# Properties predicted by machine learning for possibly hypothetical materials (not first-principles results)

According to ML-r²SCAN+rVV10, RhCuZn2 (Cmme, #67) has a shear modulus of 69 GPa.

According to ML-r²SCAN+rVV10 with HSE06 band edges, a tetragonal HfH2(112) contact to tetragonal TeO2(101) (remark: this method failed a lab check) has an electron barrier of 1.26 eV.

At the ML-r²SCAN+rVV10 level, amorphous Te38Ge33Ta24Y5 oxide (remark: a learned potential made the glass) shows a density of 5.62 g/cm³.

At the ML model of the study of adsorption in HSE06 (starting from r²SCAN's structures) level, BeS(10-10) surface (P63mc, #186) shows an adsorption energy of H by HSE06 of 1.80 eV.